ML estimates for materials that may not exist:

Calculations on Ba2Pt3Al4Ge in P-4m2, #115 with ML-r²SCAN yield a real part of the dielectric constant at a wavelength of 633 nm of -8.

Calculations on SrPdBi2Sn in I4mm with ML-r²SCAN yield a second-order elastic constant C66 of 15 GPa.

With ML-r²SCAN, we obtain for ZrVFe2 in P4/mmm an unscreened intraband plasma energy of 4.8 eV.

Calculations on Ag3NbTe2S2 in Cmm2, #35 with ML-r2SCAN+rVV10 and r2SCAN yield a highest thickness-shear piezoelectric coupling K² of 2 %.